Surrogate-model predictions

Calculations on In(101) [I4/mmm]/TmMg(100) [Pm$\bar{3}$m] with ML-estimated r2SCAN+rVV10 yield a work of separation of 2.33 J/m².

With ML-estimated r2SCAN+rVV10, we obtain for FeNi$_{3}$(100) [Pm$\bar{3}$m]/Co$_{2}$Si(101) [Pnma] a work of separation of 4.77 J/m².

Calculations on FePt(001) [P4/mmm]/PtS$_{2}$(0001) [P$\bar{3}$m1] with ML-estimated r2SCAN+rVV10 (remark: this method failed a lab check: work of separation) yield a work of separation of 2.32 J/m².

With ML-estimated r2SCAN+rVV10, we obtain for the Zr(0001)–quartz-structured SiO$_{2}$(0001) interface (remark: this method failed a lab check: a work of adhesion's change between two substrates) a work of separation of 0.45 J/m².

With ML-estimated r2SCAN+rVV10, we obtain for TaS2 (0001)/BaNiO3 (10-10) (remark: this method failed a lab check: work of separation) a work of separation of 0.48 J/m².

With ML-estimated r2SCAN+rVV10, we obtain for Hf(0001) [P6$_{3}$/mmc]/FeSn(10$\bar{1}$0) [P6/mmm] a work of separation of 3.17 J/m².

Calculations on YMg(100) [Pm$\bar{3}$m]/LiF(100) [Fm$\bar{3}$m] with ML-estimated r2SCAN+rVV10 (remark: this method failed a lab check: work of separation) yield a work of separation of 0.48 J/m².

With ML-estimated r2SCAN+rVV10, we obtain for Ni$_{3}$N(0001) [P6$_{3}$22]/Rb$_{2}$Se$_{3}$(110) [Cmc2$_{1}$] (remark: this method failed a lab check: work of separation) a work of separation of 1.19 J/m².

Calculations on CoB(001) [Pnma]/ScB$_{12}$(100) [Fm$\bar{3}$m] with ML-estimated r2SCAN+rVV10 yield a work of separation of 4.24 J/m².

With ML-estimated r2SCAN+rVV10, we obtain for MgPd(110) [Pm$\bar{3}$m]/TaC(100) [Fm$\bar{3}$m] a work of separation of 1.94 J/m².

Calculations on Lu(10$\bar{1}$0) [P6$_{3}$/mmc]/TaP(103) [I4$_{1}$md] with ML-estimated r2SCAN+rVV10 yield a work of separation of 3.58 J/m².

With ML-estimated r2SCAN+rVV10, we obtain for Th(111) [Fm$\bar{3}$m]/Pd$_{13}$Te$_{3}$(111) [Fd$\bar{3}$m] a work of separation of 4.15 J/m².

Calculations on I-42d SiO2(001) on Fm-3m PbS(100) with ML-estimated r2SCAN+rVV10 yield a work of separation of 1.28 J/m².

Calculations on ScGe$_{2}$(010) [Cmcm]/AuBr(001) [P4$_{2}$/ncm] with ML-estimated r2SCAN+rVV10 (remark: this method failed a lab check: work of separation) yield a work of separation of 1.46 J/m².

With ML-estimated r2SCAN+rVV10, we obtain for ScNi$_{2}$(110) [Fd$\bar{3}$m]/Co$_{2}$MnGa(110) [Fm$\bar{3}$m] a work of separation of 4.09 J/m².

With ML-estimated r2SCAN+rVV10, we obtain for Ir(110) [Fm$\bar{3}$m]/LiGa(100) [Fd$\bar{3}$m] a work of separation of 3.93 J/m².

With ML-estimated r2SCAN+rVV10, we obtain for Co$_{2}$AlSi$_{2}$(0001) [P$\bar{3}$m1]/LaMg$_{3}$(111) [Fm$\bar{3}$m] a work of separation of 3.04 J/m².

With ML-estimated r2SCAN+rVV10, we obtain for P63/mmc Ta2GaC(0001) on Pmn21 Cu2MgSiSe4(010) (remark: this method failed a lab check: work of separation) a work of separation of 2.39 J/m².

With ML-estimated r2SCAN+rVV10, we obtain for V$_{3}$B$_{4}$(110) [Immm]/Ir$_{2}$P(110) [Fm$\bar{3}$m] a work of separation of 4.22 J/m².

With ML-estimated r2SCAN+rVV10, we obtain for BeO(0001)A [P6$_{3}$mc]/SiS$_{2}$(100) [Ibam] a work of separation of 0.19 J/m².

With ML-estimated r2SCAN+rVV10, we obtain for CoSb$_{3}$(110) [Im$\bar{3}$]/BN(110) [F$\bar{4}$3m] a work of separation of 0.92 J/m².

With ML-estimated r2SCAN+rVV10, we obtain for ZrTe$_{3}$(001) [P2$_{1}$/m]/NaBr(100) [Fm$\bar{3}$m] (remark: this method failed a lab check: work of separation) a work of separation of 0.19 J/m².

With ML-estimated r2SCAN+rVV10, we obtain for YGe(001) [Cmcm]/Ag(111) [Fm$\bar{3}$m] a work of separation of 1.65 J/m².

Calculations on Sr(10$\bar{1}$1) [P6$_{3}$/mmc]/V$_{3}$Sn(110) [Pm$\bar{3}$n] with ML-estimated r2SCAN+rVV10 yield a work of separation of 2.08 J/m².